Estimates from a network trained on simulations (not simulated directly):

CuMnPt2O6 in Cmmm, at 300 K; ML-r²SCAN+U; isotopically pure lattice thermal conductivity 25.7 W/(m K)